AsSCl (space group P2$_1$/c, No. 14) | ML-r2SCAN+rVV10 shifted to the HSE06 gap | onset of direct absorption at 1 per μm 3.26 eV
C$_6$H$_{18}$F$_2$N$_{18}$CaO$_4$ (space group P1, No. 1) | ML-r2SCAN+rVV10 shifted to the HSE06 gap | onset of direct absorption at 1 per μm 5.37 eV
RbAuBrCl$_2$ (space group C2/m, No. 12) | ML-r2SCAN+rVV10 shifted to the HSE06 gap | onset of direct absorption at 1 per μm 1.18 eV
NaSn$_3$P$_3$ (space group Pmc2$_1$, No. 26) | ML-r2SCAN+rVV10 shifted to the HSE06 gap | onset of direct absorption at 1 per μm 1.83 eV